Values estimated by a neural network for real and hypothetical materials (not simulated directly)

According to ML-r2SCAN, the (010) Mo6FeC4 surface (Cmcm, No. 63) has a vacuum work function of 4.33 eV.
At the ML model of a dielectric-dependent hybrid with spin–orbit coupling level, Ba0.5Ca0.5HfO3/SrHf0.75Sn0.25O3 on AgNbO3(001) (remark: this method failed a lab check) shows a CBO (SrHf0.75Sn0.25O3 relative to Ba0.5Ca0.5HfO3) of 0.68 eV.
According to ML-r²SCAN+rVV10 with HSE06 band edges, the NdSe(100) (Fm-3m)/GaN(110) (F-43m) interface (remark: this method failed a lab check; 4f levels left out) has an electron injection barrier of 0.67 eV.
At the ML-r2SCAN level, YIr2 on CdS(0001) shows a specific interfacial energy of -0.50 J m-2.
According to ML-r²SCAN+rVV10, P63mc MoN(10-10) on I4/mmm Bi2O2Se(103), fit 2 (remark: this method failed a lab check) has a work per unit area to separate the interface into two free surfaces of 1.74 J m-2.
According to ML-r2SCAN, Mg5Zn3 (P63/mcm, No. 193) has a predicted band gap of 0.00 eV.
At the ML-r²SCAN+rVV10 level, amorphous Sc58N32Al10 oxynitride with 28% N (remark: a learned potential made the glass) shows a mass per unit volume of 3.87 g/cc.
At the ML-HSE06 level, Sr2P7Cl (P21/m, No. 11) shows a predicted band gap of 2.31 eV.
According to ML-r²SCAN with hybrid band edges, MnO2 deposited on SiGe (remark: a learned potential made the glass; this method failed a lab check) has an electron injection barrier of 0.39 eV.
At the ML model of a dielectric-dependent hybrid with spin–orbit coupling level, the SrHfxTi1−xO3 (x = 0.75)/BaxSr1−xZrO3 (x = 0.5) heterojunction (substrate: LaScO3(001)) (remark: this method failed a lab check) shows a CBO (Ba0.5Sr0.5ZrO3 relative to SrHf0.75Ti0.25O3) of 0.49 eV.
According to ML-r²SCAN+rVV10 with HSE06 band edges, the VS2/PtSe2 monolayer junction (remark: this method failed a lab check) has an electron injection barrier of 1.23 eV.
According to ML-r²SCAN with HSE06 band edges, CuZn on H-terminated diamond(110) (remark: this method failed a lab check) has an electron injection barrier of 4.91 eV.
According to ML-r2SCAN, a dilute Si impurity in bcc ruthenium metal has a heat of solution ΔH_sol from the pure element of -0.87 eV.
According to ML-r2SCAN, the (011) C12H9NO3 surface (P-1, No. 2) (from the bulk band edges) has an ionization potential of 5.61 eV.
According to ML-r²SCAN+rVV10 with HSE06 band edges, a Cu antisite on the Hg site (Cu(Hg)) in Cu3Hg6Bi2SbSe12 (P-1, No. 2) (remark: further charges may be stable) has a (0/1-) thermodynamic transition level above the valence band edge of 0.18 eV.
According to ML-r2SCAN, the Al–Ge antisite pair in YPtAl4Ge2 (R-3m, No. 166) (charge: 0) has a defect formation energy E_form of a closely spaced antisite pair of 1.88 eV.
According to ML-r²SCAN and r²SCAN+rVV10, CaSi3S2 (R-3m, No. 166) has a static εr of 11.0.
At the ML-HSE06 level, BaAl2Te4 (I422) shows an ε_inf of 6.18.
According to ML-r²SCAN with hybrid band edges, amorphous La0.6Al0.4O1.5 on monolayer MoTe2 (remark: a learned potential made the glass; this method failed a lab check) has an electron injection barrier of 2.87 eV.
According to ML-HSE06, Ba2SF2 (Fddd, No. 70) has a predicted band gap of 4.02 eV.
According to ML-r2SCAN, the (010) CaY3Au2 surface (Pmc21, No. 26) has an Ead of Cl using r²SCAN of -3.38 eV.
According to an ML model of the study of adsorption in HSE06 (starting from r²SCAN's structures), the (10-10) surface of zirconium monocarbide (ZrC) (P-6m2, No. 187) has a H adsorption energy (HSE06) of -1.34 eV.
According to ML-HSE06, B10Ge2O19 (Cmc21) has a formation energy of -2.29 eV per atom.
At the ML-HSE06 level, Ba2MnRuO6 (P21/c, No. 14) shows a predicted band gap of 1.29 eV.
According to an ML model of a dielectric-dependent hybrid with spin–orbit coupling, the PbSnO3/Sr0.5Pb0.5Zr0.75Ti0.25O3 heterojunction (substrate: BiScO3(001)) (remark: this method failed a lab check) has a CBO (Sr0.5Pb0.5Zr0.75Ti0.25O3 relative to PbSnO3) of 0.68 eV.
According to ML-r2SCAN, a neutral vacant S site (Va(S)) in NaCdZnAlS4 (I-4, No. 82) (under sulfur-rich conditions) has a formation energy of 3.49 eV.
According to ML-HSE06, La2Ti5Al3Fe5As3 (Cmcm, No. 63) has a predicted band gap of 0.00 eV.
According to ML-r²SCAN+U, the (100) surface of gadolinium orthoferrite (GdFeO3) (from the bulk band edges) has an ionization potential of 6.21 eV.
At the ML-r²SCAN+rVV10 on a learned potential's paths level, S interstitial migration in calcium zirconium sulfide (CaZrS3) (Pnma, No. 62) (path: the easiest) shows a migration barrier of 0.51 eV.
At the ML-r2SCAN level, an IrRu/HfO2 stack (remark: a learned potential made the glass; this method failed a lab check) shows a metal gate effective work function of 4.52 eV.
According to ML-r2SCAN, a dilute Zr solute in Sn (Fd-3m) has a heat of solution ΔH_sol from the pure element of 1.67 eV.
At the ML-r2SCAN level, amorphous Fe62Co29Ta5B4 (remark: a learned potential made the glass) shows a formation energy of 0.08 eV per atom.